Surrogate-model predictions

Within ML-estimated r2SCAN+rVV10, P-6m2 TaN(10-10) on Pm-3m BaZrO3(100) (remark: this method failed a lab check: work of separation) is found to have a work of separation W_sep of 1.7 J/m^2.
a Pm-3m ZrRu(100)/Fd-3m YIr2(100) junction was studied in ML-estimated r2SCAN+rVV10, where its work of separation W_sep equals 4.6 J/m^2.
a Pm-3m YZn(110)/I4/m Ta4N5(001) junction was studied in ML-estimated r2SCAN+rVV10, where its work of separation W_sep equals 2.51 J/m^2.
a Pm-3m PrMg(110)/P4_2/mnm Ti2N(110) junction was studied in ML-estimated r2SCAN+rVV10, where its work of separation W_sep equals 2.29 J/m^2.
a Fm-3m Al(111)/P6/mmm TiB2(10-11) junction was studied in ML-estimated r2SCAN+rVV10, where its work of separation W_sep equals 2.6 J/m^2.
a P4_2/mnm CoGa3(001)/Fm-3m ThSe(100) junction was studied in ML-estimated r2SCAN+rVV10, where its work of separation W_sep equals 2.23 J/m^2.
Within ML-estimated r2SCAN+rVV10, a P4/mmm NbIr(110)/I4/mmm Ba2ZnN2(101) junction (remark: this method failed a lab check: work of separation) is found to have a work of separation W_sep of 1.94 J/m^2.
an I4/mmm Ba2ZrO4(110)/Pm-3m CsBr(110) junction was studied in ML-estimated r2SCAN+rVV10, where its work of separation W_sep equals 0.41 J/m^2.